Estimates, from a fitted model

For each compound: ML-estimated enthalpy of formation ΔH_f [eV/atom]; ML-estimated hardness [GPa]
ReAgSe4 (space group I41/a): -0.22 1.86
OsF₄: -1.68 3.48
La₆Nd₃B₅O₂₁: -3.52 6.8
Cd₀.₉₁Mg₀.₀₉: -0.03 0.99
ScS₃: -1.51 3.32
NbAs5: -0.29 5.1
Al₁₅Os₃F₁₄: -2.17 6.5
Eu₂Dy₃Cl₁₃: -2.66 1.29